Learned estimates of DFT results for materials that may not exist (not first-principles results)

At the ML-r²SCAN level, tetragonal CrRu3Si2 (space group P4/mmm, tetragonal) shows a heat of formation of -0.47 eV per atom.
At the ML-r2SCAN+rVV10 level, Pnma PtSi(101) on P63/mmc Nb2CrN(10-10) (remark: this method failed a lab check) shows a work of interfacial separation of 3.17 J m-2.
At the ML-r2SCAN with hybrid band edges level, InAlAs2 with an amorphous Nb0.9Hf0.1O2.45 overlayer (remark: a learned potential made the glass; this method failed a lab check) shows an electron tunneling barrier of 0.37 eV.
At the ML-r2SCAN+rVV10 level, bilayer Co(OH)2 (remark: this method failed a lab check) shows an interlayer separation energy of 0.621 J m-2.
According to ML-r2SCAN with HSE06 band edges, 3C-SiC (001) contacted by Ca5Ag3 (remark: this method failed a lab check) has a Schottky barrier height for electrons of 0.51 eV.
At the ML-r²SCAN level, tetragonal Ag9Au2Zn (space group P4/mmm, tetragonal) shows a compression modulus of 111 GPa.
According to ML-r2SCAN+rVV10, amorphous Al77Ge12Ca11 oxide (remark: a learned potential made the glass) has a formation energy E_f of -3.03 eV per atom.
According to ML-r²SCAN, orthorhombic LaGaAu (space group Cmcm, orthorhombic) has a heat of formation of -0.82 eV per atom.
According to ML-r²SCAN, a neutral vacancy on the Ba sublattice (VBa) in tetragonal BaPdCuSb2 (space group P4/nmm, tetragonal) (Ba-rich growth conditions) has a formation enthalpy of 4.20 eV.
According to ML-r2SCAN+rVV10, glassy Si0.7La0.28Ti0.02O1.86 (remark: a learned potential made the glass) has a formation energy E_f of -3.22 eV per atom.
At the ML-r2SCAN+rVV10 level, Cs2TeI6 (space group Fm-3m) shows a CBM effective mass of 0.32 m_0.
According to ML-r2SCAN+rVV10, glassy La0.64Si0.17Hf0.17Ta0.02O1.69 (remark: a learned potential made the glass) has a volumetric mass density of 6.32 g/cm³.
At the ML-r2SCAN+rVV10 with HSE06 band edges level, a BaGeO3 (001)/Ba3GeO (010) junction shows a valence-band edge of BaGeO3 above that of Ba3GeO of -4.84 eV.
At the ML-r²SCAN level, largely disordered Mo3Ca/amorphous ZrO2 (remark: a learned potential made the glass; this method failed a lab check) shows an eWF of 3.55 eV.
According to ML-HSE06, the monoclinic CaPuF5 (11-1) surface (space group C2/c, monoclinic) (from the bulk band edges) has a VBM depth below vacuum of 6.23 eV.
According to ML-r²SCAN, glassy HfLaOxNy (Hf:La = 71:29, O:N = 11:89) (remark: a learned potential made the glass) has a static dielectric constant of 25.8.
According to ML-r2SCAN+rVV10, tetragonal Hg2CdZnS4 (space group I-4, tetragonal) has an estimated E_gap of 0.77 eV.
At the ML-r2SCAN+rVV10 with HSE06 band edges level, ML PtS2/Pd (111) (remark: this method failed a lab check) shows a Schottky barrier height for electrons of 1.26 eV.
At the ML-r²SCAN level, the cubic PrPtSn (331) surface (space group F-43m, cubic) shows a WF of 3.40 eV.
At the ML-r2SCAN with HSE06 band edges level, an Ag interstitial (Ag(i)) in monoclinic Ag4As2S7 (space group C2/c, monoclinic) (optimal growth conditions for forming the defect) (remark: further charges may be stable) shows a defect formation energy at mid-gap of 0.75 eV.
At the ML-r²SCAN level, triclinic HoS2 (space group P-1, triclinic) (remark: 4f levels left out) shows an estimated E_gap of 1.68 eV.
According to ML-r²SCAN, Ba2Hf3S8 (space group C2/m) (remark: without LO-TO splitting) has a highest phonon wavenumber at q = 0 (without LO–TO splitting) of 350 cm-1.
At the ML-HSE06 level, substitutional Te on the Bi site (TeBi) in monoclinic Bi5O7(NO3) (space group P21/c, monoclinic) (remark: further charges may be stable) shows an E(0/+1) - E_VBM of 2.94 eV.
At the ML-r²SCAN level, RuZn2H6 (space group Fm-3m) shows a static dielectric constant of 25.6.